Estimates for ideal, clean interfaces

With ML-estimated r2SCAN+rVV10, we obtain for Ga(010)/LaInO3(001) (orthorhombic perovskite type) (remark: this method failed a lab check: a work of adhesion's change between two substrates) an ideal work of separation of 1.41 J/m^2.
Calculations on hexagonal PdTe(0001) on top of PuBr3-type DyCl3(001) with ML-estimated r2SCAN+rVV10 (remark: this method failed a lab check: work of separation) yield an ideal work of separation of 0.39 J/m^2.
With ML-estimated r2SCAN+rVV10, we obtain for fcc Ac(111) on top of hexagonal Co(10-10) an ideal work of separation of 3.24 J/m^2.
With ML-estimated r2SCAN+rVV10, we obtain for Fm-3m Li3Sb(111) on P3121 GaPO4(0001) an ideal work of separation of 2.61 J/m^2.
With ML-estimated r2SCAN+rVV10, we obtain for P-3m1 TiTe2(0001) on Cmcm FeAl6(001) an ideal work of separation of 0.85 J/m^2.
With ML-estimated r2SCAN+rVV10, we obtain for rutile RuO2(100) on top of tetragonal NiF2(100) (remark: this method failed a lab check: work of separation) an ideal work of separation of 2.4 J/m^2.
With ML-estimated r2SCAN+rVV10, we obtain for Pnma Fe3C(110) on Pnma PtSi(101) an ideal work of separation of 3.02 J/m^2.
With ML-estimated r2SCAN+rVV10, we obtain for monoclinic AlNbO4(110) on top of monoclinic ZrS3(001) an ideal work of separation of 0.38 J/m^2.